tetragonal La4Mg5Sc (No. 123) was studied in ML-r2SCAN, where its shear modulus G equals 20.5 GPa.
orthorhombic dibarium silicate (No. 62) was studied in ML-r2SCAN, where its mh* equals 4.0 m0.